Learned estimates of DFT results

Within ML-DFT-r2SCAN, BaBiZnFeO<sub>5</sub> (P4mm, tetragonal) is found to have a T<sub>ord</sub> (mean field) of 751 K.